Machine-learning estimates, not calculations

When tetragonal BaS3(100) with an orthorhombic CaAg(010) overlayer is calculated with ML-estimated r²SCAN+rVV10 (remark: this method failed a lab check: work of separation), the work of separation is 2.6 J/m².